According to ML-HSE06 with spin–orbit coupling, the MgS₁₋ₓTeₓ (x = 0.625)–In₀.₄₃₇₅Ga₀.₅₆₂₅As₀.₃₁₂₅Sb₀.₆₈₇₅ heterointerface, (110) orientation, at the in-plane lattice constant of Zn₀.₉₃₇₅Mg₀.₀₆₂₅Te (remark: this method failed a lab check) has a conduction band offset of In₀.₄₃₇₅Ga₀.₅₆₂₅As₀.₃₁₂₅Sb₀.₆₈₇₅ with respect to MgS₀.₃₇₅Te₀.₆₂₅ of -0.96 eV.
At the ML-r2SCAN meta-GGA level, Au₃Ga₂Ge (space group #36) shows a ħω_p of 4.90 eV.
At the ML-r2SCAN meta-GGA level, Ba₂Au₄InGa₃ (space group #115) shows an estimated electronic band gap of 0.00 eV.
According to ML-r²SCAN with hybrid band edges, amorphous Er0.5Ga0.5O0.91N0.39 on Ge (remark: a learned potential made the glass; this method failed a lab check; 4f levels left out) has a ΔEc (Er₀.₅Ga₀.₅O₀.₉₁N₀.₃₉ relative to Ge) of 1.45 eV.
At the ML-r²SCAN+rVV10 level, glassy 89.5SiO₂-7.2Ta₂O₅-3.3Y₂O₃ (mol%) (remark: a learned potential made the glass) shows an E_form of -3.02 eV per atom.
At the ML-HSE06 with spin–orbit coupling level, the Si₁₋ₓGeₓ (x = 0.125)–Ga₁₋ₓPₓ (x = 0.625) heterointerface, (001) orientation, at the in-plane lattice constant of GaAs (remark: this method failed a lab check) shows a valence band offset of Si₀.₈₇₅Ge₀.₁₂₅ with respect to Ga₀.₃₇₅P₀.₆₂₅ of 0.37 eV.
According to ML-HSE06 on a learned potential's paths, Na migration by the interstitial mechanism in Na4RhH4F (space group I4/m) (charge: 2, path: the easiest) has a migration energy of 0.26 eV.
According to ML-DD-RSH-CAM, Se on Zn's site in Zn5SeTe4 (space group I-4m2) (remark: further charges may be stable) has a (0/−) level relative to the valence band maximum of 1.54 eV.
At the ML-r²SCAN+rVV10 level, a dilute La solute in As (space group Cmce) shows a solution energy relative to the elemental solute of -1.69 eV.
According to ML-r2SCAN meta-GGA, a W₃Au/a-Al₂O₃ stack, with 7 interfacial O atoms per nm² (remark: a learned potential made the glass; this method failed a lab check) has an eWF of 5.29 eV.
At the ML-r2SCAN meta-GGA level, Rh3IrO7 (space group P-1) shows a rigidity modulus of 112 GPa.
According to ML-r²SCAN+rVV10 with HSE06 band edges, ML SnSe₂/Au(110) (remark: this method failed a lab check) has an n-type Schottky barrier height of 0.03 eV.